In0.6875Ga0.3125As0.5625P0.4375/In0.875Ga0.125As0.6875P0.3125 on In0.625Al0.375As(001) was studied in ML-HSE06 + spin-orbit coupling (remark: this method failed a lab check), where its ΔEv (In0.6875Ga0.3125As0.5625P0.4375 relative to In0.875Ga0.125As0.6875P0.3125) equals 0.0 eV.
Within ML-HSE06 + spin-orbit coupling, the In0.875Al0.125As0.125P0.875/Al0.6875In0.3125As heterojunction, coherently strained to (001)-oriented GaAs0.25Sb0.75 (remark: this method failed a lab check) is found to have a ΔEv (In0.875Al0.125As0.125P0.875 relative to In0.3125Al0.6875As) of -0.1 eV.